{"compound": "SrHf0.25Ti0.75O3/Ba0.5Ca0.5Zr0.25Hf0.75O3 heterostructure on a (001) SrSn0.25Ti0.75O3 substrate", "method": "an ML model of a dielectric-dependent hybrid with spin–orbit coupling", "remark": "this method failed a lab check", "valence band offset E_v(SrHf0.25Ti0.75O3) − E_v(Ba0.5Ca0.5Zr0.25Hf0.75O3) [eV]": 0.5}
{"compound": "YAgTe2", "space_group": "P-421m, no. 113", "system": "I(Te) defect, in the growth that favours it most", "method": "ML-r2SCAN+rVV10 with HSE06 band edges", "remark": "further charges may be stable", "formation energy (E_F = E_g/2) [eV]": 1.1}
{"compound": "Li2YInP2O8F2(20-3) surface", "space_group": "C2, no. 5", "system": "from the bulk band edges", "method": "ML-HSE06", "ionization energy [eV]": 8.9}
{"compound": "ErH2 on In2AsP(110)", "method": "ML-r²SCAN", "specific interface energy γ_i [J/m²]": -0.1}
{"compound": "MgCd2Te3(010) surface", "space_group": "Imm2, no. 44", "method": "ML-r²SCAN", "ionization energy [eV]": 5.8}
{"compound": "R-3m PdCoO2(01-12) on F-43m SiGe(110)", "method": "ML-r2SCAN+rVV10 with HSE06 band edges", "remark": "this method failed a lab check", "φ_Bn [eV]": 0.7}
{"compound": "Au(111) on a wurtzite-structured AlN(11−20) substrate", "method": "ML-r2SCAN+rVV10 with HSE06 band edges", "φ_Bn [eV]": 3.3}
{"compound": "amorphous MgAlON (25.3 at.% Mg, 23.4 at.% Al, 33.4 at.% O and 18 at.% N)", "method": "an ML model of a learned potential", "mass density (ρ) [g cm⁻³]": 2.9}
{"compound": "In0.1875Al0.8125As0.75Sb0.25/In0.375Al0.4375Ga0.1875As on InP(001)", "method": "ML-HSE06 with spin–orbit coupling", "remark": "this method failed a lab check", "valence band offset E_v(In0.1875Al0.8125As0.75Sb0.25) − E_v(In0.375Al0.4375Ga0.1875As) [eV]": 0.1}
{"compound": "MgIn5Te8", "space_group": "C2, no. 5", "method": "ML-HSE06", "estimated bandgap energy [eV]": 0.0}
{"compound": "In(101) on N-ended Ta2N(0001) (ε-Fe2N structure)", "method": "ML-r2SCAN+rVV10", "remark": "this method failed a lab check", "work of interfacial separation per unit area [J/m²]": 1.1}
{"compound": "tetragonal TbPO₄", "space_group": "I4₁/amd", "system": "iron-on-terbium substitution, at the chemical potential limit most favorable to the defect", "method": "ML-r2SCAN with HSE06 band edges", "remark": "further charges may be stable", "formation energy (E_F = E_g/2) [eV]": 0.2}